Within ML-r²SCAN+rVV10, K (111)/Nd2O2Se (0001), fit 2 (remark: this method failed a lab check) is found to have a work of separation W_sep of 0.27 J m-2.
Within ML-r²SCAN, the Ti5Al2In(001) surface (space group Fmmm) is found to have an electron work function of 4.25 eV.
Within ML-r²SCAN+rVV10, Sr2Ag2MnO2Se2 (space group I4/mmm) is found to have a ΔEf of -1.72 eV atom⁻¹.
LiZn2AlS4 (space group P21/m) was studied in ML-r²SCAN+rVV10, where its hole effective mass mp* equals 1.09 m₀.
Within ML-r²SCAN, amorphous As72Sc28 oxynitride with 22% N (remark: a learned potential made the glass) is found to have a formation energy of -1.97 eV atom⁻¹.
Within ML-r²SCAN+rVV10 with HSE06 band edges, a CoSi2 (111) contact to ML BiOI (remark: this method failed a lab check) is found to have a Schottky barrier Φn of 0.06 eV.
Within ML-r²SCAN+U, Ta2O5 (space group Pc) is found to have a shear modulus G of 74 GPa.
A (0001)-oriented surface of yttrium oxide (Y2O3) (space group P6122) (from the bulk band edges) was studied in ML-r²SCAN+U, where its valence band maximum below the vacuum level equals 5.91 eV.